Neural-network predictions for possibly hypothetical materials (not simulated directly):

## rock-salt MgO, magnesium diffusion via vacancies, ion charge: 2, path: the easiest
ML-r2SCAN on a learned potential's paths results
migration barrier: 2.1 eV

## rhombohedral KInTe₂ in R3̄m, tellurium interstitial migration, path: the easiest
ML-r2SCAN+rVV10 on a learned potential's paths results
migration barrier: 0.3 eV